Surrogate-model predictions for materials that may not exist (not simulated directly).

Within ML-r2SCAN+rVV10 with HSE06 band edges, Pnma GeSe(100) on R-3m Ca2PI(10-14) is found to have a valence band discontinuity ΔEv (positive if higher in the film) of 0.29 eV. Within ML-r2SCAN+rVV10 with HSE06 band edges, an orthorhombic SrN6(113)/X1-La2SiO5(100) stack is found to have a valence band discontinuity ΔEv (positive if higher in the film) of 0.32 eV. Within ML-r2SCAN+rVV10 with HSE06 band edges, a cubic KBr(110)/rhombohedral Ga2O3(0001) stack is found to have a valence band discontinuity ΔEv (positive if higher in the film) of 0.41 eV. R-3m KTbS2(10-11) on Pm-3m SrTiO3(110) was studied in ML-r2SCAN+rVV10 with HSE06 band edges (remark: 4f levels left out), where its valence band discontinuity ΔEv (positive if higher in the film) equals 1.60 eV. Within ML-r2SCAN+rVV10 with HSE06 band edges, an orthorhombic Na2S5(110)/SiC(100) [F-43m] stack is found to have a valence band discontinuity ΔEv (positive if higher in the film) of 0.61 eV. Within ML-r2SCAN+rVV10 with HSE06 band edges, a hexagonal GaN(11-20)/hexagonal MoSe2(0001) stack is found to have a valence band discontinuity ΔEv (positive if higher in the film) of -0.96 eV. an orthorhombic KO(110)/tetragonal MgF2(110) stack was studied in ML-r2SCAN+rVV10 with HSE06 band edges, where its valence band discontinuity ΔEv (positive if higher in the film) equals 5.30 eV. Within ML-r2SCAN+rVV10 with HSE06 band edges, P-1 In4Sn3O12(001) on R-3m Bi2Se3(0001) is found to have a valence band discontinuity ΔEv (positive if higher in the film) of -2.06 eV. Within ML-r2SCAN+rVV10 with HSE06 band edges, an orthorhombic K2Se3(100)/tetragonal BaO2(110) stack is found to have a valence band discontinuity ΔEv (positive if higher in the film) of 0.17 eV. Within ML-r2SCAN+rVV10 with HSE06 band edges, a cubic CdTe(110)/cubic CsCl(110) stack is found to have a valence band discontinuity ΔEv (positive if higher in the film) of 2.32 eV. Within ML-r2SCAN+rVV10 with HSE06 band edges, a cubic KCl(100)/orthorhombic SrBi2Ta2O9(100) stack is found to have a valence band discontinuity ΔEv (positive if higher in the film) of -0.48 eV. P42/mnm CoF2(101) on Pn-3m SiC2N4(111) was studied in ML-r2SCAN+rVV10 with HSE06 band edges, where its valence band discontinuity ΔEv (positive if higher in the film) equals -0.26 eV.